Estimates for ideal, clean interfaces

ML-predicted r2SCAN+rVV10 gives the interface between V(110) and TaN(10−10) (tungsten carbide type) (remark: this method has passed no lab check, and failed one on pairs that react) an interface separation energy of 4.52 J/m^2. ML-predicted r2SCAN+rVV10 gives Au(001) on Si-ended V3Si(111) (A15 structure) (remark: this method has passed no lab check, and failed one on pairs that react) an interface separation energy of 3.25 J/m^2. ML-predicted r2SCAN+rVV10 predicts that P42/mnm RuO2(100) on Imma BaAg2(121) has a work of separation per unit area of 2.07 J/m^2. ML-predicted r2SCAN+rVV10 predicts that LiPb(10-11) (R-3m) deposited on V2C(110) (Pbcn) has a work of separation per unit area of 2.69 J/m^2. ML-predicted r2SCAN+rVV10 gives Ir2Si(001) (Pnma) deposited on La(0001) (P6_3/mmc) a work of separation per unit area of 3.89 J/m^2. ML-predicted r2SCAN+rVV10 predicts that NdMg2(111) (Fd-3m) deposited on Rh(100) (Fm-3m) has a work of separation per unit area of 4.21 J/m^2. ML-predicted r2SCAN+rVV10 gives ThRh3(100) (Pm-3m) deposited on TaAs(103) (I4_1md) a work of separation per unit area of 3.88 J/m^2. ML-predicted r2SCAN+rVV10 predicts that CoPt(001) (P4/mmm) deposited on TaIr3(111) (Pm-3m) has a work of separation per unit area of 4.83 J/m^2. ML-predicted r2SCAN+rVV10 predicts that TaSi2(10-11) (P6_422) deposited on LaMg3(111) (Fm-3m) has a work of separation per unit area of 2.8 J/m^2. ML-predicted r2SCAN+rVV10 gives Li(110) on W2B(101) (CuAl2 structure) (remark: this method has passed no lab check, and failed one on pairs that react) an interface separation energy of 2.6 J/m^2. ML-predicted r2SCAN+rVV10 predicts that KBr(100) (Fm-3m) deposited on Na2S(110) (Fm-3m) has a work of separation per unit area of 0.25 J/m^2. ML-predicted r2SCAN+rVV10 predicts that K3Bi(0001) (P6_3/mmc) deposited on InSe(0001) (P6_3/mmc) has a work of separation per unit area of 0.33 J/m^2. ML-predicted r2SCAN+rVV10 predicts that TbTe(100) (Fm-3m) deposited on ScNiSb(100) (F-43m) (remark: this method failed a lab check: work of separation) has a work of separation per unit area of 1.61 J/m^2. ML-predicted r2SCAN+rVV10 gives Ti5Se4(110) (I4/m) deposited on NaHF2(01-12) (R-3m) (remark: this method failed a lab check: work of separation) a work of separation per unit area of 0.5 J/m^2. ML-predicted r2SCAN+rVV10 predicts that Im-3m Cr(110) on P4/nmm AcOCl(001) (remark: this method failed a lab check: work of separation) has a work of separation per unit area of 0.68 J/m^2. ML-predicted r2SCAN+rVV10 predicts that C(0001) (P6_3/mmc) deposited on TiSi(210) (Pnma) has a work of separation per unit area of 0.3 J/m^2. ML-predicted r2SCAN+rVV10 gives Fm-3m NaCl(100) on Fm-3m CeO2(111) a work of separation per unit area of 0.29 J/m^2. ML-predicted r2SCAN+rVV10 predicts that P63mc CdSe(10-10) on P-3m1 HfS2(0001) has a work of separation per unit area of 0.22 J/m^2. ML-predicted r2SCAN+rVV10 predicts that Li3As(10-10) (P6_3/mmc) deposited on BaTiO3(210) (P4mm) has a work of separation per unit area of 1.26 J/m^2. ML-predicted r2SCAN+rVV10 gives Nb5Si3(110) (I4/mcm) deposited on Si2N2O(110) (Cmc2_1) (remark: this method failed a lab check: work of separation) a work of separation per unit area of 2.91 J/m^2. ML-predicted r2SCAN+rVV10 predicts that Pnma Ru2Si(001) on Pmmn Cu3Ge(001) has a work of separation per unit area of 3.73 J/m^2. ML-predicted r2SCAN+rVV10 gives IrSi(011) (Pnma) deposited on YCu5(0001) (P6/mmm) a work of separation per unit area of 3.39 J/m^2. ML-predicted r2SCAN+rVV10 gives Er(0001) (P6_3/mmc) deposited on ZrGe2(001) (Cmcm) a work of separation per unit area of 2.89 J/m^2. ML-predicted r2SCAN+rVV10 gives Ni(100) (Fm-3m) deposited on Bi2OS2(001) (P4/nmm) (remark: this method failed a lab check: work of separation) a work of separation per unit area of 2.25 J/m^2. ML-predicted r2SCAN+rVV10 predicts that Ag2F(01-11) (P-3m1) deposited on NaO(10-10) (P-62m) (remark: this method failed a lab check: work of separation) has a work of separation per unit area of 1.44 J/m^2. ML-predicted r2SCAN+rVV10 gives Ta2Si(101) (I4/mcm) deposited on Mo2GaC(0001) (P6_3/mmc) a work of separation per unit area of 4.94 J/m^2. ML-predicted r2SCAN+rVV10 gives the interface between Ir(111) and orthorhombic perovskite-structured LaInO3(100) (remark: this method failed a lab check: a work of adhesion's change between two substrates) an interface separation energy of 1.77 J/m^2. ML-predicted r2SCAN+rVV10 gives IrO2(100) (P4_2/mnm) deposited on ZnTe(110) (F-43m) (remark: this method failed a lab check: work of separation) a work of separation per unit area of 1.42 J/m^2. ML-predicted r2SCAN+rVV10 gives Y2BiO2(001) (I4/mmm) deposited on TaB2(10-11) (P6/mmm) a work of separation per unit area of 2.4 J/m^2. ML-predicted r2SCAN+rVV10 gives Cr3C(011) (Pnma) deposited on FeAs2(010) (Pnnm) (remark: this method failed a lab check: work of separation) a work of separation per unit area of 3.17 J/m^2. ML-predicted r2SCAN+rVV10 gives Li(110) (Im-3m) deposited on Pd3Te2(110) (Cmcm) a work of separation per unit area of 2.16 J/m^2. ML-predicted r2SCAN+rVV10 predicts that MgGeP2(001) (I-42d) deposited on BaZrN2(001) (P4/nmm) has a work of separation per unit area of 1.55 J/m^2.